Rb8VBr14O3Cl (space group P1) by ML-r2SCAN+rVV10 => elastic shear modulus 4.79 GPa